AgSCSb in C2/c by ML-r²SCAN -> electron effective mass m* 0.44 m_e
Ba4Sr2Po3Te3 in Immm by ML-r²SCAN -> electron effective mass m* 0.40 m_e
Rb3IO5 in P4/nmm by ML-r²SCAN -> electron effective mass m* 0.65 m_e
SiTe4O4F20 in I-4 by ML-r2SCAN+rVV10 -> electron effective mass m* 1.19 m_e
Ga4V2O9 in C2/c by ML-r2SCAN+U -> electron effective mass m* 14.0 m_e
K6H2ClF3 in C2/m by ML-r²SCAN -> electron effective mass m* 1.00 m_e
PS3F in Pc by ML-r2SCAN+rVV10 -> electron effective mass m* 1.62 m_e
InAl7Sb8 in F-43m by ML-r2SCAN+rVV10 -> electron effective mass m* 0.30 m_e